Formula & Space group & Case & Method & Result \\
\hline
O7 Zn6 & Pnma, No. 62 & (001) surface plane & ML-DFT-r2SCAN & DFT-r2SCAN H$_{2}$O adsorption energy -0.94 eV \\
Al4 Be1 Pt1 Ru5 Zn1 & Imm2, No. 44 & (010) surface plane & ML-RPBE & hydrogen adsorption energy calculated with the RPBE functional -0.56 eV \\
As1 Bi1 O4 & Pnna, No. 52 & (010) surface plane & ML-RPBE & carbon adsorption energy calculated with the RPBE functional 4.80 eV \\
Cr1 Nb1 O6 Si1 & P4$_{2}$nm, No. 102 & (100) surface plane & an ML model of the study of adsorption in HSE06 (starting from r²SCAN's structures) & HSE06-calculated hydrogen adsorption energy ΔE_H -0.88 eV \\
Ag2 Pd5 Y1 & I4/mmm, No. 139 & (114) surface plane & ML-RPBE & oxygen adsorption energy calculated with the RPBE functional 0.71 eV \\
Gd3 Pt9 Si3 Sn2 & P4mm, No. 99 & (001) surface plane & ML-RPBE & oxygen adsorption energy calculated with the RPBE functional -0.52 eV \\
Bi6 In1 & C2/m, No. 12 & (001) surface plane & ML-RPBE & sulfur adsorption energy calculated with the RPBE functional 0.09 eV \\
Ni2B & I4/mcm & (211) surface & an ML model of the study of adsorption in HSE06 (starting from r²SCAN's structures) & HSE06-calculated hydrogen adsorption energy ΔE_H -0.67 eV \\
Al5 Ge2 & C2/m, No. 12 & (112) surface plane & an ML model of the study of adsorption in HSE06 (starting from r²SCAN's structures) & HSE06-calculated oxygen adsorption energy ΔE_O -1.64 eV \\
Cr1 F12 Hg1 Mg4 & P2$_{1}$2$_{1}$2, No. 18 & (310) surface plane & an ML model of the study of adsorption in HSE06+D4 (starting from r²SCAN's structures) & adsorption energy ΔE_O calculated with HSE06+D4 1.38 eV \\
VNi20Ge2B6 & Fm-3m & (111) surface & ML-RPBE & oxygen adsorption energy calculated with the RPBE functional 0.09 eV \\
In1 N3 Sc2 & C2/m, No. 12 & (100) surface plane & an ML model of the study of adsorption in HSE06+D4 (starting from r²SCAN's structures) & adsorption energy ΔE_N calculated with HSE06+D4 1.42 eV \\